F₁₂MnNa₂Sr₂Zr | ML-estimated elastic constant C11 | 99 gigapascals